HfMnGe₄ [F-43m] / ML-r2SCAN / DOS at EF with SOC 0.362 per eV per atom
C₂H₇MnO₈Sb [Cm] / ML-r²SCAN+U+rVV10 shifted to the HSE06 gap / theoretical maximum power conversion efficiency of a 0.5 μm thick solar cell from direct absorption 0.0 %
Rb3Pr(BO3)2 [Pnnm] / ML-r2SCAN / theoretical minimum κL 0.745 W/m·K
Ba₄TbMn₄Ge₆Pd₈ [P-4m2] / ML-r2SCAN / optical reflectivity R at 450 nm 41.3 %
Ca₃SeO₆ [R-3] / ML-r2SCAN / splitting of the top two valence bands 0.009 eV
Ta₂TcB₆OsRu₂ [Fm-3m] / ML-r2SCAN / interband ε2 at 1.5 eV 27.2
Y₃TiSe₂ [Immm] / ML-r²SCAN+rVV10 / interband ε2 at 0.75 eV 23.1
LiHo₄Ag₃Se₈ [P-1] / ML-r2SCAN (remark: 4f levels left out) / predicted smallest direct band-gap energy Eg,dir 1.90 eV